{"formula": "CuCa2In6O12", "sg": "P-6", "xc": "ML-r2SCAN shifted to the HSE06 gap", "RI at 589 nm": 2.02}
{"formula": "Rb2HI2O6Cl", "sg": "Pca21", "xc": "ML-r2SCAN shifted to the HSE06 gap", "RI at 589 nm": 1.87}
{"formula": "SrLaAgTe2Se", "sg": "Cmcm", "xc": "ML-r2SCAN+rVV10 shifted to the HSE06 gap", "RI at 589 nm": 3.13}
{"formula": "lithium selenide (Li2Se)", "sg": "R3m", "xc": "ML-r2SCAN shifted to the HSE06 gap", "RI at 589 nm": 2.10}
{"formula": "Ca3GeO5", "sg": "P63mc", "xc": "ML-r2SCAN shifted to the HSE06 gap", "RI at 589 nm": 1.79}
{"formula": "YHoV2O8", "sg": "P-3m1", "xc": "ML-r2SCAN shifted to the HSE06 gap", "RI at 589 nm": 1.99}
{"formula": "KAgUTe3", "sg": "Cmcm", "xc": "ML-r2SCAN+rVV10 shifted to the HSE06 gap", "RI at 589 nm": 3.24}
{"formula": "Ac(SiN2)F", "sg": "Cmcm", "xc": "ML-r2SCAN shifted to the HSE06 gap", "RI at 589 nm": 2.09}
{"formula": "Bi2O(PO4)", "sg": "C2/c", "xc": "ML-r2SCAN shifted to the HSE06 gap", "RI at 589 nm": 2.26}
{"formula": "Cs3Fr5H8", "sg": "R-3m", "xc": "ML-r2SCAN+rVV10 shifted to the HSE06 gap", "RI at 589 nm": 1.86}
{"formula": "B5H9NO2", "sg": "P-1", "xc": "ML-r2SCAN+rVV10 shifted to the HSE06 gap", "RI at 589 nm": 1.63}
{"formula": "Cs2In(IO3)5", "sg": "Aem2", "xc": "ML-r2SCAN shifted to the HSE06 gap+SOC", "RI at 589 nm": 1.98}